# Estimates from a network trained on simulations for materials that may not exist (not first-principles results)

| Crystal | Symmetry | Method | Strongest infrared line's intensity [km/mol] |
|---|---|---|---|
| gadolinium aluminum oxide (Gd3Al5O12) | Ia-3d, No. 230 | ML-r2SCAN meta-GGA | 3159 |
| Sc2GeRuO8 | C2 | ML-r2SCAN and HSE06 | 2349 |